Machine-learning estimates, not calculations

Q: What does estimated r²SCAN+rVV10 give for trigonal La$_2$O$_3$ (0001) with a LaPb$_3$ (110) overlayer (remark: this method failed a lab check: work of separation)?
A: The work of separation is 1.04 J/m².

Task: estimate the estimated r²SCAN+rVV10 result for Cr$_3$C$_2$ (101) with a ZrH$_2$ (101) overlayer.
Answer: work of separation 3.16 J/m²

Task: estimate the estimated r²SCAN+rVV10 result for Pd (111)/Ca-terminated CaTiO$_3$ (010) (remark: this method failed a lab check: a work of adhesion's change between two substrates).
Answer: work of separation 1.2 J/m²

Q: What does estimated r²SCAN+rVV10 give for HoS (100) with a TiIr$_3$ (111) overlayer?
A: The work of separation is 2.46 J/m².

Q: What does estimated r²SCAN+rVV10 give for P-3m1 Ti2O(10-10) on I4/mmm VNi3(001)?
A: The work of separation is 5.33 J/m².

Task: estimate the estimated r²SCAN+rVV10 result for Ti$_2$O$_3$ (11-20) with a LuIr$_2$ (111) overlayer.
Answer: work of separation 2.72 J/m²

Q: What does estimated r²SCAN+rVV10 give for Sr (111)/Mo$_2$C (101) (remark: this method has passed no lab check, and failed one on pairs that react)?
A: The work of separation is 2.16 J/m².

Q: What does estimated r²SCAN+rVV10 give for ScRh$_3$ (111) with a Ti$_2$AlN (0001) overlayer?
A: The work of separation is 5.08 J/m².

Q: What does estimated r²SCAN+rVV10 give for Ti$_3$Ge (101) with a Zr (10-11) overlayer?
A: The work of separation is 3.56 J/m².

Task: estimate the estimated r²SCAN+rVV10 result for P63/mcm Hf5Si3(10-10) on P21/m ZrTe3(10-1).
Answer: work of separation 2.52 J/m²

Q: What does estimated r²SCAN+rVV10 give for SrTiO$_3$ (100) with a tetragonal YSi$_2$ (101) overlayer (remark: this method failed a lab check: work of separation)?
A: The work of separation is 2 J/m².

Task: estimate the estimated r²SCAN+rVV10 result for CaSe (100) with a CuAl$_2$ (110) overlayer (remark: this method failed a lab check: work of separation).
Answer: work of separation 0.79 J/m²